Q: What does ML-DFT (r2SCAN) give for the (111) surface of MnAu (Pmma)?
A: The surface energy is 1.25 J/m².

Q: What does ML-DFT (r2SCAN) give for a (011)-oriented surface of orthorhombic ScHf₅Fe₆ (#71)?
A: The surface energy is 2.55 J/m².